Surrogate-model predictions

Crystal & Symmetry & System & Method & Remark & Result \\
\hline
monoclinic HfO2 & - & Lu_Hf-Mg_Hf pair & ML-predicted HSE06 & shallow levels aren't counted & location of ε(+2/+1) above the valence band edge 0.17 eV \\
crystalline InGaZnO4, with Ga and Zn ordered in rows & - & Ga on Zn's site next to Na on Ga's site & estimated HSE06 & - & binding energy (positive if they attract) (Ga_Zn(+1) + Na_Ga(-2) → Ga_Zn–Na_Ga(-1)) 0.83 eV \\
β-Ga2O3 & C2/m & Cl on O's site next to Li on Ga's site & ML-estimated HSE06 & - & binding energy (positive if they attract) (Cl_O(+1) + Li_Ga(-1) → Cl_O–Li_Ga(0)) 1.39 eV \\
alpha-Al2O3 & - & nearest-neighbor pair of a H_i interstitial and an As_Al substitution & ML-predicted HSE06 & shallow levels aren't counted & position of the +1/-1 level above the VBM 5.01 eV \\